Surrogate-model predictions for known or invented materials.

Within ML-r2SCAN+rVV10, a TiC(100) [Fm-3m]/Cu2CdGeTe4(001) [I-42m] junction is found to have an interface dipole of 0.02 eV.